Surrogate-model predictions

According to ML-estimated r2SCAN+rVV10, a film of R$\bar{3}$ CaSnO$_{3}$(0001) on P$\bar{6}$m2 GaSe(0001) has a W$_{sep}$ of 0.3 J m-2.
According to ML-estimated r2SCAN+rVV10, a film of Fm$\bar{3}$m CoSi$_{2}$(110) on Pm$\bar{3}$n Nb$_{3}$Ge(110) has a W$_{sep}$ of 4.4 J m-2.